formula & method & remark & result \\
\hline
BaZrO₃/BaTiO₃ heterojunction, coherently strained to (001)-oriented BaHf₀.₇₅Ti₀.₂₅O₃ & an ML model of a dielectric-dependent hybrid + SOC & this method failed a lab check & conduction band offset ΔE_c (positive if lower in BaZrO₃) -1.5 eV \\
NaTaO3/SrHf0.25Ti0.75O3 on Sr0.5Ca0.5SnO3(001) & an ML model of a dielectric-dependent hybrid + SOC & this method failed a lab check & conduction band offset ΔE_c (positive if lower in NaTaO₃) -0.3 eV \\
β-(Al₀.₆₂₅Ga₀.₃₇₅)₂O₃/β-(Al₀.₇₅Ga₀.₂₅)₂O₃ heterojunction, coherently strained to (001)-oriented β-Al₁.₅In₀.₅O₃ & an ML model of a dielectric-dependent hybrid + SOC & this method failed a lab check & conduction band offset ΔE_c (positive if lower in β-Al₁.₂₅Ga₀.₇₅O₃) 0.2 eV \\
Ba₀.₅Sr₀.₅TiO₃/LaScO₃ heterojunction, coherently strained to (001)-oriented BaZr₀.₇₅Ti₀.₂₅O₃ & an ML model of a dielectric-dependent hybrid + SOC & this method failed a lab check & conduction band offset ΔE_c (positive if lower in Ba₀.₅Sr₀.₅TiO₃) 2.6 eV \\
PbHfO₃/BaHf₀.₇₅Sn₀.₂₅O₃ heterojunction, coherently strained to (001)-oriented SrHf₀.₅Ti₀.₅O₃ & an ML model of a dielectric-dependent hybrid + SOC & this method failed a lab check & conduction band offset ΔE_c (positive if lower in PbHfO₃) 1.7 eV \\
β-(Al₀.₂₅Ga₀.₇₅)₂O₃/β-Al₀.₂₅In₀.₂₅Ga₁.₅O₃ heterojunction, coherently strained to (001)-oriented β-Al₁.₅In₀.₂₅Ga₀.₂₅O₃ & an ML model of a dielectric-dependent hybrid + SOC & this method failed a lab check & conduction band offset ΔE_c (positive if lower in β-Al₀.₅Ga₁.₅O₃) -0.4 eV \\
SrSnO₃/PbZr₀.₂₅Ge₀.₇₅O₃ heterojunction, coherently strained to (001)-oriented SrTiO₃ & an ML model of a dielectric-dependent hybrid + SOC & this method failed a lab check & conduction band offset ΔE_c (positive if lower in SrSnO₃) -0.1 eV \\
β-(In₀.₁₂₅Ga₀.₈₇₅)₂O₃/β-Al₁.₂₅In₀.₂₅Ga₀.₅O₃ heterojunction, coherently strained to (010)-oriented β-Ga₂O₃ & an ML model of a dielectric-dependent hybrid + SOC & this method failed a lab check & conduction band offset ΔE_c (positive if lower in β-In₀.₂₅Ga₁.₇₅O₃) 1.0 eV \\
PbGeO3/LaSc0.5In0.5O3 on PrScO3(001) & an ML model of a dielectric-dependent hybrid + SOC & this method failed a lab check & conduction band offset ΔE_c (positive if lower in PbGeO₃) 3.9 eV \\
Ca₀.₅Pb₀.₅TiO₃/LaAl₀.₂₅Sc₀.₇₅O₃ heterojunction, coherently strained to (001)-oriented KNbO₃ & an ML model of a dielectric-dependent hybrid + SOC & this method failed a lab check & conduction band offset ΔE_c (positive if lower in Ca₀.₅Pb₀.₅TiO₃) 2.7 eV \\
β-Al₀.₇₅In₀.₂₅GaO₃/β-AlGaO₃ heterojunction, coherently strained to (2̄01)-oriented β-Al₀.₇₅Ga₁.₂₅O₃ & an ML model of a dielectric-dependent hybrid + SOC & this method failed a lab check & conduction band offset ΔE_c (positive if lower in β-Al₀.₇₅In₀.₂₅GaO₃) 0.4 eV \\
Sr₀.₅Pb₀.₅TiO₃/SrSnO₃ heterojunction, coherently strained to (001)-oriented SrTiO₃ & an ML model of a dielectric-dependent hybrid + SOC & this method failed a lab check & conduction band offset ΔE_c (positive if lower in Sr₀.₅Pb₀.₅TiO₃) 0.3 eV \\
KTa₀.₂₅Nb₀.₇₅O₃/Sr₀.₅Pb₀.₅ZrO₃ heterojunction, coherently strained to (001)-oriented Ba₀.₅Pb₀.₅Hf₀.₂₅Sn₀.₇₅O₃ & an ML model of a dielectric-dependent hybrid + SOC & this method failed a lab check & conduction band offset ΔE_c (positive if lower in KTa₀.₂₅Nb₀.₇₅O₃) 2.1 eV \\
BiGaO₃/PbTiO₃ heterojunction, coherently strained to (001)-oriented SrTiO₃ & an ML model of a dielectric-dependent hybrid + SOC & this method failed a lab check & conduction band offset ΔE_c (positive if lower in BiGaO₃) -0.5 eV \\
PbZr₀.₂₅Ti₀.₇₅O₃/CaZr₀.₅Ti₀.₅O₃ heterojunction, coherently strained to (001)-oriented PbTi₀.₅Ge₀.₅O₃ & an ML model of a dielectric-dependent hybrid + SOC & this method failed a lab check & conduction band offset ΔE_c (positive if lower in PbZr₀.₂₅Ti₀.₇₅O₃) 1.1 eV \\
β-AlGaO₃/β-Al₀.₇₅In₀.₂₅GaO₃ heterojunction, coherently strained to (010)-oriented β-Al₀.₅Ga₁.₅O₃ & an ML model of a dielectric-dependent hybrid + SOC & this method failed a lab check & conduction band offset ΔE_c (positive if lower in β-AlGaO₃) -0.6 eV \\